# Learned estimates of DFT results for possibly hypothetical materials (not first-principles results)

Crystal & Symmetry & Case & Theory & Remark & Result \\
\hline
BaAlSi & P4/nmm & (111) surface & ML-DFT (r2SCAN) & - & surface energy 0.46 J/m^2 \\
VN on 4H-SiC(000-1) & - & - & ML-DFT (r2SCAN) & - & areal energy density of the interface 0.47 J/m^2 \\
La6ZnNi2Pt6 & R3m & - & ML-DFT (r2SCAN) & - & bulk modulus K 90 GPa \\
SrMgSi & Pnma & neutral vacancy on the silicon sublattice, at the Si-rich extreme & ML-DFT (r2SCAN) & - & ΔEf 2.46 eV \\
ordered Ba0.5Sr1.5MnPdO6 & P-1 & - & ML-DFT (r2SCAN) & - & mh* 3.6 m0 \\
YScCu2 & P4/mmm & paired Y-on-Sc and Sc-on-Y antisites, charge: 0 & ML-DFT (r2SCAN) & - & swap energy ΔE_swap for two nearby atoms 0.22 eV \\
CuAs2O6 & P21/c & (120) surface & ML-DFT (r2SCAN) & - & surface energy 0.67 J/m^2 \\
P3121 GaPO4 (0001) covered by Fd-3m YNi2 (110) & - & - & ML-r²SCAN+rVV10 & this method failed a lab check & work of separation 3.53 J/m^2 \\
BaCo/amorphous Al2O3 & - & - & ML-DFT (r2SCAN) & a learned potential made the glass; this method failed a lab check & effective work function of the metal on the dielectric 3.23 eV \\
Mg2GaSbN4 & Pmn21 & germanium at the antimony position & ML-hybrid DFT (HSE06) & further charges may be stable & (0/-) CTL above the VBM 0.77 eV \\
amorphous 86.4SiO$_2$-6.2Y$_2$O$_3$-4Al$_2$O$_3$-3.4B$_2$O$_3$ (mol%) & - & - & ML-DFT (r2SCAN) & a learned potential made the glass & ε(0) 5.11 \\
In0.875Ga0.125Sb/InSb on In0.8125Al0.1875Sb(001) & - & - & ML-HSE06+SOC & this method failed a lab check & CBM of InSb relative to In0.875Ga0.125Sb 0.06 eV \\
amorphous Si0.62Ti0.38O2 & - & - & ML-r²SCAN+rVV10 & a learned potential made the glass & mass per unit volume 2.66 g/cm3 \\
SiO2/HfO2 (amorphous, oxide dipole layer with P/Sc = 50/50) & - & - & ML-DFT (r2SCAN) & a learned potential made the glass; this method failed a lab check; the HfO2 is largely crystalline & ΔVt -0.279 V \\
TlBa2O4(110) & I4/mmm & - & ML-DFT (r2SCAN) & - & WF 5.10 eV \\
N-terminated Ti3AlN (111)–Pd (001) interface & - & - & ML-r²SCAN+rVV10 & this method failed a lab check & work of separation 4.43 J/m^2 \\